ML-HSE06 with spin–orbit coupling predicts that the Zn$_{0.3125}$Cd$_{0.125}$Mg$_{0.5625}$S$_{0.4375}$Se$_{0.5625}$/GaAs$_{0.5625}$Sb$_{0.4375}$ heterojunction on GaAs$_{0.5625}$Sb$_{0.4375}$(110) has a predicted band gap E$_g$ of GaAs$_{0.5625}$Sb$_{0.4375}$ of 0.75 eV.
ML-r2SCANh gives the gadolinium indium aluminum oxide Gd$_{11}$InAl$_{20}$O$_{48}$ (space group F222) a lowest energy among non-FM spin configurations, referenced to FM of 0 meV per magnetic atom.
ML-DFT (r2SCAN) gives intermetallic La$_3$Ni$_7$Pd$_2$ (space group Amm2) a μ$_{0M}$ of 0.070 T.
ML-DFT (r2SCAN) predicts that a neutral vacancy on the Ho sublattice in holmium rhodium arsenide HoRhAs (space group P-62m) (remark: 4f moments left out) has a change in total cell magnetization due to one vacancy of 0.000 μ_B.